{"formula": "HfN(100)–1L-HfSe2 interface", "xc": "ML-r2SCAN+rVV10", "work of adhesion W_adh for rigid separation [J/m²]": 1.63}
{"formula": "amorphous B42Fe39Sr19 oxide", "xc": "ML-DFT (r2SCAN)", "remark": "a learned potential made the glass", "static relative permittivity": 9.4}